Surrogate-model predictions for known or invented materials (not simulated directly)

Calculations on Ir(001)/BaSO4(001) with ML-r2SCAN+rVV10 with HSE06 band edges yield a ΦBn of 4.63 eV.
With ML-r2SCAN, we obtain for ScMoO4Cl in C2/m, monoclinic an estimated band gap of 3.09 eV.